* Sn$_2$InCsF$_8$ (P$\bar{1}$): ML-r²SCAN energy separation to the next conduction band 0.90 eV
* AuK$_4$Cl$_3$ (Cmmm): ML-r²SCAN+rVV10 energy separation to the next conduction band 0.63 eV
* Pd$_4$Zr$_3$Sb$_4$ (I$\bar{4}$2m): ML-r²SCAN energy separation to the next conduction band 0.03 eV
* Sr$_2$LiB$_5$O$_{10}$ (P2$_1$/m): ML-r²SCAN energy separation to the next conduction band 0.42 eV